Calculated results with some random noise added

According to approximate r2SCAN, the +2 state of diffusing Fe interstitials in ZnSe (F-43m) (zinc-blende, unpaired electrons: 4) has a hopping barrier for long-range diffusion (in all three dimensions) of 0.3 eV.
At the approximate r2SCAN level, Ge_Si bound to a nearest-neighbour Si vacancy in TiSi2 (C54) shows a migration barrier (along [3 -1 0]) of 0.78 eV.
At the approximate r2SCAN level, P atom at an interstitial site [-1] in BN (hexagonal) shows a long-range migration barrier (within the (0 0 1) plane) of 0.37 eV.
At the approximate HSE06 level, migration of interstitial Cl in MgO (Fm-3m) (rock-salt, charge -1) shows a hopping barrier for long-range diffusion (in all three dimensions) of 1.04 eV.
At the approximate HSE06 level, Al_int^+1 in zinc-blende GaAs shows a migration barrier (in all three dimensions) of 1.93 eV.
At the approximate r2SCAN level, C migration by the vacancy mechanism in HfO2 (Pca21) (polar orthorhombic, on O's site, paired with a vacancy of O, charge -2) shows an energy barrier for diffusion (excluding formation) (along [0 0 1]) of 2.84 eV.
At the approximate r2SCAN level, Mg_Al–V_Al pair, q = -4 in Al2O3 (R-3c) (corundum) (remark: 1 of the search's elastic bands or relaxations gave no result, which could hide a lower path; The guest and the vacancy have formal charges of one sign, so they may repel, and be kept together only by the definition) shows a migration barrier (within the (0 0 1) plane) of 2.32 eV.
At the approximate r2SCAN level, mobile interstitial He with charge 0 in MoS2 (bulk 2H) shows a migration energy (within the (0 0 1) plane) of 1.01 eV.
At the approximate HSE06 level, mobile interstitial Al, q = +1 in wurtzite GaN shows a diffusion barrier (within the (0 0 1) plane) of 1.64 eV.
According to approximate HSE06, B atom at an interstitial site carrying total charge +1 in Si3N4 (β-phase) has an energy barrier for diffusion (excluding formation) (along [0 0 1]) of 0.91 eV.
At the approximate r2SCAN level, La on Al moving with a neighbouring V_Al in charge state -3 in AlAs (F-43m) (zinc-blende) shows a long-range migration barrier (in all three dimensions) of 2.01 eV.
According to approximate r2SCAN, H migration by the interstitial mechanism in BeO (P63mc) (wurtzite, charge +1) has a migration barrier (within the (0 0 1) plane) of 0.44 eV.
At the approximate r2SCAN level, the interstitial Au atom, q = -1 in cuprite Cu2O (remark: The lowest form's or the saddle's largest moves, in the smaller cell and then in HSE06, add up to over 0.8 Å, so HSE06's value is less sure) shows a kinetic barrier to long-range diffusion (in all three dimensions) of 0.97 eV.
At the approximate HSE06 level, interstitially diffusing La in charge state +3 in rhombohedral LiTaO3 shows a rate-limiting migration barrier (within the (0 0 1) plane) of 4.56 eV.
At the approximate HSE06 level, the +2 state of Sn in interstitial configuration in SiC (4H) shows a migration barrier (within the (0 0 1) plane) of 3.49 eV.
At the approximate HSE06 level, the +2 state of interstitial Zn atoms in CaF2 (fluorite-type) shows a migration barrier (in all three dimensions) of 1.92 eV.
According to approximate r2SCAN, mobile interstitial Zn [0] in Y2O3 (Ia-3) (bixbyite) (remark: In r2SCAN a form with the displaced host atom further from the guest, or the host further rearranged, lies up to 0.4 eV below the lowest compact form) has a diffusion barrier (in all three dimensions) of 0.47 eV.
At the approximate r2SCAN level, Cr migration by the interstitial mechanism in Sc2O3 (Ia-3) (bixbyite, charge +3, unpaired electrons: 3) (remark: r2SCAN's barrier changed by -0.40 eV from the smaller supercell to the larger, so it may not be converged in the cell's size) shows a migration barrier (in all three dimensions) of 2.1 eV.
At the approximate r2SCAN level, migration of interstitial nickel in ZrO2 (P21/c) (monoclinic, charge 0) shows a migration barrier (within the (1 0 0) plane) of 1.99 eV.
According to approximate r2SCAN, K migration by the interstitial mechanism in Si (Fd-3m) (diamond-cubic, charge +1) has a diffusion barrier (in all three dimensions) of 1.55 eV.
According to approximate r2SCAN, O migration by the interstitial mechanism in Ag (Fm-3m) (fcc) has a migration energy (in all three dimensions) of 0.65 eV.
According to approximate r2SCAN, H in interstitial configuration with charge -1 in SiGe, ordered as zinc blende (the real alloy is random) has a migration barrier (in all three dimensions) of 1.04 eV.
According to approximate r2SCAN, Cu on interstitial sites in charge state +2 in rutile GeO2 (unpaired electrons: 1) has a migration barrier (along [0 0 1]) of 0.5 eV.
According to approximate r2SCAN, the 0 state of interstitially diffusing Mo in ZnS (F-43m) (zinc-blende) (remark: At the highest saddle the closed shell isn't the lowest electronic state; If the spin changes on the way, to 4 unpaired electrons, the barrier in r2SCAN could be as low as 0.73 eV; If the spin changes on the way, to 4 unpaired electrons, the barrier in HSE06 could be as low as 0.77 eV; If the spin changes on the way, to 2 unpaired electrons, the barrier in r2SCAN in the smaller cell could be as low as 1.20 eV) has a long-range migration barrier (in all three dimensions) of 1.63 eV.